Ni4Te9Ir2O3 (P-31m, no. 162); ML-r2SCAN meta-GGA; plasma frequency 2.2 eV
Pd2AgBi(001) surface (P4/mmm, no. 123); ML-r2SCAN meta-GGA; surface energy 0.8 J/m²